According to ML-r²SCAN+rVV10, FrCuCl3 in Pbcn, orthorhombic has an electron effective mass of 10.2 mₑ.
At the ML model of a learned potential level, amorphous Si31.5Sr2.7O65.8 shows a mass density ρ_m of 2.38 g/cc.
According to ML-r2SCAN, IrSi3/a-Al2O3, interfacial oxygen 4.5 nm⁻² (remark: a learned potential made the glass; this method failed a lab check) has an effective work function of the metal on the dielectric of 4.23 eV.
According to ML-r2SCAN, Y4MgCu5 in Cm, monoclinic has a plasma frequency of 3.22 eV.
At the ML-r2SCAN level, Sn4Sb2IrPd4Rh in P2_1, monoclinic shows a predicted energy gap of 0.00 eV.
At the ML-r²SCAN+rVV10 level, CeZn3Sb6P5 in P4, tetragonal (for T = 300 K) shows an isotopically pure lattice thermal conductivity of 3.4 W/m·K.
At the ML-r2SCAN level, the (10-10) surface of DyAl3 in P6_3/mmc, hexagonal shows a surface energy of 1.24 J m-2.
According to ML-GW (G0W0 from r²SCAN), Ba2Sr15Cd7As2P14 in I4mm, tetragonal has a predicted energy gap of 1.52 eV.
According to ML-r²SCAN and r²SCAN+rVV10, CsBBr4 in Pnma, orthorhombic has an electronic dielectric constant of 2.86.
According to ML-r²SCAN+U, the (1 0 -1) surface of FeS in C2/m, monoclinic has a surface energy of 0.29 J m-2.
At the ML-r2SCAN level, Tb8Gd4Si9 in P2, monoclinic shows a G of 51 GPa.
According to an ML model of the study of adsorption in HSE06+D4 (starting from r²SCAN's structures), the (2-1-16) surface of Sc2InTe in R3 has a H adsorption energy (HSE06+D4) of -0.64 eV.
At the ML-r²SCANh level, SrCN2 in C2/m shows a low-frequency dielectric constant of 7.4.
At the ML-r2SCAN level, CaIn24Ga3CoCu in Pnma, orthorhombic shows a predicted energy gap of 0.00 eV.
According to ML-r²SCAN+D3, amorphous As21Ga19Se60 (remark: a learned potential made the glass) has a predicted band gap (tail states excluded) of 1.64 eV.
According to ML-r²SCAN+rVV10, MgPd(111) [Pm-3m] on top of ZnF2(100) [P4_2/mnm], coincidence cell 4 (remark: this method failed a lab check) has a work of separation (WoS) of 1.30 J m-2.
At the ML-r²SCAN+rVV10 level, Mn2VS3 in R3 (remark: without LO-TO splitting) shows a highest Γ-point phonon frequency of 333 cm-1.
According to ML-DD-RSH-CAM, calcium-site lithium in Ca3In2As4 in C2/c, monoclinic (remark: further charges may be stable) has an acceptor ionization energy (-/0) of 0.00 eV.
At the ML-r2SCAN level, the (10-10) surface of Sr2EuSi18 in P6_3mc, hexagonal shows a surface energy of 0.86 J m-2.
At the ML-r²SCAN+rVV10 level, the dilute limit of Co doping in Bi in R-3m, rhombohedral shows a solution energy E_sol (elemental solute reference) of 2.28 eV.
At the ML-rev-vdW-DF2 level, Sb2S in P2_1/m, monoclinic shows an enthalpy of formation of -0.09 eV atom⁻¹.
At the ML-r²SCAN+rVV10 level, the (1 1 1) surface of SnHKN2 in P1, triclinic shows a surface energy of 0.55 J m-2.
According to ML-r2SCAN, K2Mg(TiO3)2 in R-3, rhombohedral has a r2SCAN-BTE orientationally averaged lattice thermal conductivity at room temperature in the isotopically pure limit of 5.6 W/m·K.
According to ML-r²SCAN+rVV10, amorphous In16.9Ga11.7Sn7.3Na4.4O59.7 (remark: a learned potential made the glass) has a material density of 6.07 g/cc.
At the ML-r2SCAN level, the (1 1 1) surface of ZnGa2TiO6 in C2, monoclinic (from the bulk band edges) shows an IP of 7.18 eV.
At the ML-r2SCAN level, Mn2Ru(AsN)6 in P-31m, trigonal (for T = 300 K) shows an isotopically pure lattice thermal conductivity of 6.3 W/m·K.
At the ML-r²SCAN+rVV10 level, the (0 0 1) surface of Pb2PdI6 in P2_1/c, monoclinic (from the bulk band edges) shows an IP of 6.00 eV.
According to ML-r2SCAN, YNbAl11 in C2/m, monoclinic has a plasma frequency of 4.37 eV.
At the ML-r²SCAN+rVV10 level, amorphous La20.4B19.6O60 (remark: a learned potential made the glass) shows an elastic modulus (E) of 72 GPa.
According to ML-r²SCAN+rVV10, RbLaO2(10-14) [R-3m] on top of Ru(10-11) [P6_3/mmc], coincidence cell 3 (remark: this method failed a lab check) has a work of separation (WoS) of 1.48 J m-2.
At the ML-r²SCAN on a learned potential's paths level, O migration by the vacancy mechanism in ErNbO4 in P2/c (charge: -2, path: the easiest) shows an E_mig of 0.86 eV.
At the ML-r2SCAN level, the (0 1 2) surface of ZrHfP in P2_1/m, monoclinic shows a work function of 3.84 eV.